None of the values below was calculated or measured; each is a machine-learned estimate of what the named method would yield. Some random noise has been added.

The ML-DFT-HSE06 number for the pair binding energy (neutral defects, positive means attraction) of S_i–Na_Ga in IGZO (InGaZnO4) (P2/m, no. 10, ordered alloy) is about 3.1 eV.
The ML-DFT-HSE06 binding energy (positive if they attract) (between neutral defects) for the complex formed by Cd at the Zn position and Au at the Zn position in zinc telluride (F-43m) is 0.6 eV.
For a C atom occupying an As lattice site neighboring an interstitial H atom in B3 AlAs, the binding energy of the complex (isolated defects minus complex) for neutral defects expected from ML-DFT-HSE06 is 2.8 eV.
Within ML-DFT-HSE06, the pairing energy (neutral pair from neutral constituents, energy released on pairing) for a substitutional S impurity at the O site paired with a substitutional B impurity at the Hf site (S_O–B_Hf) in ordered Hf0.5Zr0.5O2 (Pc, chemically ordered alloy) comes to 1.4 eV.
Note that the ML-DFT-HSE06 pairwise binding energy for ML WSe2 containing an added silver atom on top of the layer and tantalum at a site normally held by W as nearest neighbours (remark: all defects neutral) is about 2.2 eV.
According to ML-DFT-HSE06, the association energy (neutral defects, energy cost of separating the pair) for Mo at an interstitial site next to a vacancy on the Ga sublattice (Moᵢ–V(Ga)) in zincblende GaP equals 4.6 eV.
When a substitutional N impurity at the C site next to an interstitial Zn atom in 4H-SiC (P6₃mc) is treated with ML-DFT-HSE06, the complex binding energy (positive if bound) for neutral pair from neutral constituents is about 0.9 eV.
According to ML-DFT-HSE06, the E_bind for neutral defects (energy cost of separating the pair) for Bi_{Te}–Fe_{i} in ZnTe equals about 2.26 eV.
The ML-DFT-HSE06 functional places the binding energy of the complex for neutral defects (positive = bound) for the chromium–carbon complex (Cr_i–C_S) in 2H-tungsten disulfide (P63/mmc) at 3.2 eV.
[ML-DFT-HSE06] The neutral-state binding energy for the defect formed when a vacancy on the Mo sublattice captures a single nitrogen adatom in ML MoSe2 is about 2.1 eV.
